# ML estimates for materials that may not exist

At the ML-HSE06 level, Si on Sb's site in Cs9SbTe3 (P4/mmm) (remark: further charges may be stable) shows a transition level above valence band (0/-1) of 1.29 eV.

According to ML-r2SCAN+rVV10, a fcc silver(100)/anti-PbCl2-type cesium sulfide (100) stack (remark: this method failed a lab check) has a work of separation of 0.32 J/m².

According to ML-r2SCAN+rVV10, MgSiO3 (R3c) has a shear modulus of 166 GPa.

At the ML-r2SCAN level, CuAlGeSiP4 (I-4) (300 K) shows an isotopically pure lattice thermal conductivity of 32.3 W/(m K).

According to ML-HSE06, ZrNiRuP2 (Pmm2) has an estimated band gap of 0.00 eV.

At the ML-HSE06 level, antimony incorporated on the selenium sublattice in CuMg2AlSe4 (I-42m) (remark: further charges may be stable) shows a transition level above valence band (0/-1) of 1.42 eV.

At the ML-r2SCAN+rVV10 with HSE06 band edges level, a cubic beryllium sulfide (110)/cubic thallium hexachloroplatinate (100) stack shows a valence offset (film less substrate) of 0.30 eV.

According to ML-r2SCAN+rVV10, Rb2SnI4(001) surface (P2_12_12) has a surface energy of 0.17 J/m2.

At the ML-r2SCAN level, LiNbTi2(210) surface (Fm-3m) shows a work function of 3.52 eV.

According to ML-r2SCAN, Mo2PdAg3 (R-3m) has a plasma frequency of 5.05 eV.

According to ML-r2SCAN and r2SCAN+rVV10, Sn4Ge12Te12Se3S (R3m) has a static permittivity of 89.

At the ML-r2SCAN+D3 level, amorphous Te49As32Sb19 (remark: a learned potential made the glass) shows an estimated gap without tail states of 0.99 eV.

According to ML-HSE06, Cs8Li7UV7Cl47 (Cc) has an estimated band gap of 2.04 eV.

According to ML-r2SCAN, TaPt3 (P2_1/m) has an energy of formation of -0.75 eV/atom.

According to ML-r2SCAN+rVV10 with HSE06 band edges, a rock-salt magnesium oxide (100)/β-NaN3(01-12) stack has a valence offset (film less substrate) of 0.14 eV.

At the ML-r2SCAN level, Hf2MoTl (Fm-3m) shows a plasma frequency of 4.41 eV.